# Properties predicted by machine learning for real and hypothetical materials (not simulated directly)

Calculations on a film of rhombohedral KSmS2 (10-14) on orthorhombic ScGe (010) with ML-r²SCAN+rVV10 (remark: this method failed a lab check) yield a work of separation W_sep of 1.04 J/m^2.

Calculations on a film of hcp Tl (0001) on α-Ta (110) with ML-r²SCAN+rVV10 (remark: this method failed a lab check) yield a work of separation W_sep of 2.19 J/m^2.

With ML-r²SCAN+rVV10, we obtain for a film of cubic NbN (100) on orthorhombic SrSn (010) (remark: this method failed a lab check) a work of separation W_sep of 0.93 J/m^2.

With ML-r²SCAN+rVV10, we obtain for a film of tetragonal RuIn3 (101) on rhombohedral Al2O3 (0001) (remark: this method failed a lab check) a work of separation W_sep of 1.25 J/m^2.

Calculations on a film of rhombohedral Ni3Se2 (01-12) on PbFCl-type NdSF (001) with ML-r²SCAN+rVV10 (remark: this method failed a lab check) yield a work of separation W_sep of 0.73 J/m^2.

Calculations on I41/a CaZnF4(112) on Fm-3m BaO(100), fit 2 with ML-r²SCAN+rVV10 (remark: this method failed a lab check) yield a work of separation W_sep of 0.79 J/m^2.

With ML-r²SCAN+rVV10, we obtain for a film of C15 NdMg2 (111) on cubic Fe (111) (remark: this method failed a lab check) a work of separation W_sep of 2.91 J/m^2.

Calculations on a film of AlB2-type YSi2 (10-10) on α-Po (100) with ML-r²SCAN+rVV10 (remark: this method failed a lab check) yield a work of separation W_sep of 0.97 J/m^2.